Estimates, from a fitted model

Columns: ML-estimated linear expansion coefficient [10⁻⁶/K]; ML-estimated average volume per atom [Å³]; ML-estimated fusion temperature [K]; ML-estimated thermal conductivity [W/(m K)]
Si<sub>0.2</sub>Al<sub>0.844</sub>Ni<sub>0.904</sub>Pt<sub>0.048</sub> 13.0 12.39 1574 31.1
Tl<sub>3</sub>O (thallium oxide) 22.1 24.5 722 4.47
VHO2 13.0 8.69 1503 8.2
Mn<sub>2</sub>O<sub>2</sub>(TeO<sub>3</sub>) 8.9 12.01 1632 4.38
Fe<sub>2</sub>N<sub>0.658</sub>Zr<sub>0.0655</sub>C<sub>0.1965</sub> 16.3 10.17 1362 5.0
KYb(TeO<sub>4</sub>)<sub>2</sub> 10.2 14.09 1484 3.36
AlGeS3 11.5 20.5 1045 2.87
Rb<sub>3</sub>WCl<sub>7</sub> (rubidium tungsten chloride) 31.8 29.4 763 0.88
Ti<sub>2</sub>AlC<sub>0.48</sub>N<sub>0.52</sub> 8.1 13.39 2359 31.2
zinc hexafluorotitanate (ZnTiF<sub>6</sub>) 18.6 12.84 914 3.03
Li-Ga compound LiGa<sub>13</sub> 18.8 18.99 466 35.1
Zn-Cu compound Zn<sub>0.97</sub>Cu<sub>1.03</sub> 20.0 12.78 1097 194
Na<sub>6</sub>As<sub>4</sub>Se<sub>9</sub> 28.0 25.8 703 0.90
NaTa<sub>0.74</sub>Nb<sub>0.26</sub>O<sub>3</sub> (sodium tantalum niobium oxide) 9.9 12.08 1706 2.17
NiFe<sub>0.75</sub>Mn<sub>0.25</sub>O<sub>3</sub> (nickel iron manganese oxide) 9.9 9.79 1551 5.9
Dy-Al-Rh compound Dy<sub>4</sub>Al<sub>7</sub>Rh<sub>5</sub> 11.2 17.85 1667 20.0
Mn0.97Mg0.02Ca0.01Si0.98C0.02O3 9.8 11.52 1478 2.70
Nb<sub>0.9</sub>Ta<sub>0.1</sub>C<sub>0.964</sub> (niobium tantalum carbide) 7.5 11.06 3622 48.0
RbLu(TeO<sub>4</sub>)<sub>2</sub> 11.0 14.77 1477 2.75
V5GeC2 9.1 11.44 2237 18.3
Rb<sub>9</sub>Sc<sub>2</sub>Al<sub>3</sub>Te<sub>12</sub> (rubidium scandium aluminum telluride) 25.8 39.3 1111 0.55
Hf2Cu2Si 10.3 15.80 1844 14.7
Fe<sub>2</sub>N<sub>0.636</sub>C<sub>0.1938</sub>B<sub>0.0102</sub> (P-31m) 16.2 9.95 1296 5.5
Dy2.87Sr0.13GaO6 9.5 13.58 2286 3.12